Machine-learned estimates follow: all values approximate what the named method would give, and none is a calculation or measurement. Some random noise has been added.

Applied to the Ir(111)/wurtzite-structured GaN(10-10) stack with 1.4e15 phosphorus atoms per square centimetre between the layers (remark: this method failed its lab check), ML-estimated r2SCAN+rVV10 gives the work of separation after relaxation as 1.2 J m-2.
For a system consisting of the BGa3V cluster in diamond cubic Si, the ML-estimated HSE06 cluster binding energy (isolated neutral vacancy and dopants minus the neutral cluster) is 4.5 eV.
If you need the relaxed film-substrate work of separation for the Ru(0001)-on-Ti-terminated tetragonal perovskite-structured PbTiO3(100) interface carrying sulfur impurities at 3.1e14 cm⁻² (remark: this method failed a lab check: a work of adhesion's change between two substrates), ML-estimated r2SCAN+rVV10 gives 0.6 J m-2.
With ML-estimated HSE06, the binding energy (positive if they attract) (between neutral defects) for a nearest-neighbor Pt_Si–O_i pair in diamond cubic Si (Fd-3m) is 0.5 eV.
For reference, the ML-estimated HSE06 neutral binding energy (referenced to the two isolated neutral defects, positive if pairing is favoured) for the nearest-neighbour configuration of antimony on the S sublattice and one antimony atom in place of a host S atom in ML WS2 is about 0.4 eV.
Within the ML-estimated HSE06 approximation, the binding energy for neutral defects (isolated defects minus complex) for a nearest-neighbor Fe_La–Tiᵢ pair in A-La₂O₃ takes the value 4.6 eV.
Property: relaxed interfacial work of separation; system: the Nb(110)/B-type pentoxide-structured Nb2O5(111) stack with 9.9e14 sulfur atoms per square centimetre between the layers (remark: not checked against measurements); ML-estimated r2SCAN value: 0.2 J m-2.
The entry for an interstitial niobium atom neighboring substitutional copper (Nb_i–Cu_Si) in Si records the ML-estimated HSE06 association energy for neutral defects (positive means attraction) as 2.40 eV.
This section concerns phosphorus on a host lattice site located at the Si(001)/TaS2 boundary (remark: an idealized interface), whose energy of segregation (dopant at the optimal interface site minus dopant in the semiconductor) in ML-estimated r2SCAN is -0.5 eV.
